Estimates, from a fitted model

Columns: ML-estimated band gap [eV]; ML-estimated melting point [K]
Dy₃Al₂N₅ = 2.99 2128
BaY₀.₈₅Sc₀.₁₅Si₄N₇ = 4.81 2280
Te₀.₉₅Al₀.₀₅ = 0.36 656
CeFe0.1Sc0.9O3 = 2.96 2368
CH₆NSnO₃ = 3.85 505
NiPbS₂O₆ = 3.69 1042
K14Cr2P8O = 0.64 976
SnGeO3 = 2.84 1145